A fitted model's guesses for possibly hypothetical materials

| Formula | Space group | Case | Functional | Ionization energy [eV] |
|---|---|---|---|---|
| Zn2AuO3(110) | C2/m | - | ML-r2SCAN | 5.4 |
| Ti2ZrO6 | P-31m | (2-1-12) surface | ML-r2SCAN+rVV10 | 7.5 |
| HfNbN3(100) | Pnma | - | ML-r2SCAN | 5.8 |
| NaLi3S2(0001) | P-3m1 | - | ML-r2SCAN | 3.7 |